Surrogate-model predictions

ML-estimated HSE06 gives C on B's site next to Mn on B's site in h-BN in P63/mmc (remark: shallow levels aren't counted) a transition level above valence band (-1/-2) of 5.36 eV.

ML-predicted HSE06 gives a nearest-neighbor pair of an extra, interstitial K atom and a F_i interstitial in monoclinic HfO2 (remark: shallow levels aren't counted) a (+1/0) level measured from the valence band maximum of 1.03 eV.

ML-predicted HSE06 gives a complex of C replacing a Si atom and Cl on the O site in hafnon, HfSiO4 (remark: shallow levels aren't counted) a transition level above valence band (+1/-1) of 5.27 eV.

ML-predicted HSE06 predicts that the Y_Sn-Mn_i complex in rutile SnO2 in P42/mnm (remark: shallow levels aren't counted) has a transition level above valence band (+2/+1) of 1.71 eV.

surrogate HSE06 predicts that a nearest-neighbor pair of a Si vacancy and N on the O site in quartz (SiO2) in P3221 (remark: shallow levels aren't counted) has a thermodynamic 0/-1 level above the valence band of 3.77 eV.

surrogate HSE06 gives Be replacing a Ga atom paired with Ta on the Ga site in beta-Ga2O3 (remark: shallow levels aren't counted) a transition level above valence band (+2/+1) of 0.35 eV.

surrogate HSE06 gives a complex of Al at a Ge site and W in place of one Ge atom in quartz-type GeO2 (remark: shallow levels aren't counted) a +1/0 level, VBM-referenced of 3.59 eV.

ML-HSE06 predicts that beryllium on the hafnium site paired with gallium on the hafnium site in HfZrO4 in Pc (an ordered alloy) (remark: shallow levels aren't counted) has a -1/-3 charge-state transition energy above the VBM of 1.74 eV.